# Predictions of a model fitted to DFT for materials that may not exist (not calculations)

* Ac$_2$AgF$_8$Rb (Pmmm), neutral Ag-site vacancy (V$_\text{Ag}$), Ag-rich limit: ML-r²SCAN formation energy 1.33 eV
* chalcopyrite GaInSb$_2$, Sb-site vacancy (V$_\text{Sb}$): ML-HSE (remark: further charges may be stable) (0/+) donor level above the valence band 0.35 eV
* a-GeSiTe (atomic ratio Ge:Si:Te = 21:44:35): ML-r²SCAN+rVV10 (remark: a learned potential made the glass) mass density 4.32 g/cc
* CCaFSc (R$\bar{3}$m): ML-r²SCAN electron effective mass m* 0.52 mₑ
* Ba8Rh (I4/mmm): ML-r²SCAN modulus of rigidity 5.7 GPa
* Ho$_2$O$_8$PV (I$\bar{4}$m2): ML-r²SCAN optical dielectric constant 3.58
* germanium dioxide (P4$_2$/mnm), N atom occupying an O lattice site (N$_\text{O}$): ML-r²SCAN with HSE06 band edges (remark: further charges may be stable) acceptor ionization energy (−/0) 2.32 eV
* CoInS$_3$Ti (P2$_1$/m): ML-r²SCAN electron effective mass m* 1.83 mₑ
* single-layer GaS on a Ti$_2$CCl$_2$ electrode: ML-r²SCAN+rVV10 with HSE06 band edges (remark: this method failed a lab check) n-type Schottky barrier height 1.10 eV
* (01$\bar{1}$8) Co$_7$Ni$_2$Zr$_3$ surface (R$\bar{3}$m): ML-RPBE O adsorption energy (RPBE) -1.94 eV
* (100) Fe$_4$Ni$_8$Y surface (I4/mmm): ML-r²SCAN E$_{surf}$ 2.17 J m-2
* junction between In$_{0.3125}$Al$_{0.4375}$Ga$_{0.25}$N and In$_{0.1875}$Al$_{0.5625}$Ga$_{0.25}$N on Al$_{0.35}$Ga$_{0.65}$N(10$\bar{1}$0): ML-HSE06+SOC (remark: this method failed a lab check) valence band offset of In$_{0.3125}$Al$_{0.4375}$Ga$_{0.25}$N with respect to In$_{0.1875}$Al$_{0.5625}$Ga$_{0.25}$N 0.25 eV